Surrogate-model predictions

formula & functional & remark & work of separation (WoS) [J/m2] \\
\hline
fcc gold (111)/cubic lanthanum tristannide (111) interface & ML-estimated r2SCAN+rVV10 & - & 1.95 \\
monoclinic Ni$_3$Sn$_4$ (100)/trigonal samarium oxysulfide (0001) interface & ML-estimated r2SCAN+rVV10 & this method failed a lab check: work of separation & 1.29 \\
tetragonal molybdenum disilicide (101)/orthorhombic indium monosulfide (010) interface & ML-estimated r2SCAN+rVV10 & this method failed a lab check: work of separation & 1.79 \\
β-Mo$_2$N (100)/orthorhombic yttrium monosilicide (010) interface & ML-estimated r2SCAN+rVV10 & - & 2.26 \\
Pm-3m TbZn(110) on Fm-3m Pb(111) & ML-estimated r2SCAN+rVV10 & - & 1.54 \\
P-62m CaAgP(0001) on Fm-3m Rb2PtCl6(111) & ML-estimated r2SCAN+rVV10 & - & 0.94 \\
P6/mmm ScB2(11-20) on I4/mmm Mn3Ga(001) & ML-estimated r2SCAN+rVV10 & - & 3.5 \\
tetragonal tantalum dioxide (100)/cubic hafnium oxide (110) interface & ML-estimated r2SCAN+rVV10 & this method failed a lab check: work of separation & 1.89 \\
R-3m KTbS2(10-14) on P42/mnm SnO2(101) & ML-estimated r2SCAN+rVV10 & - & 0.83 \\
β-YSF (10$\bar{1}$0)/tetragonal barium calcium tungstate (001) interface & ML-estimated r2SCAN+rVV10 & - & 0.74 \\
hexagonal hafnium (10$\bar{1}$0)/rhombohedral nickel carbide (01$\bar{1}$2) interface & ML-estimated r2SCAN+rVV10 & - & 4.56 \\
trigonal silver subfluoride (01$\bar{1}$1)/cubic beryllium selenide (110) interface & ML-estimated r2SCAN+rVV10 & this method failed a lab check: work of separation & 0.97 \\